Estimated by a model fitted to DFT

| crystal | functional | remark | W_sep [J/m^2] |
|---|---|---|---|
| cubic TiIr3(111) on wurtzite-derived Zn2PN3(100) | ML-estimated r2SCAN+rVV10 | this method failed a lab check: work of separation | 2.3 |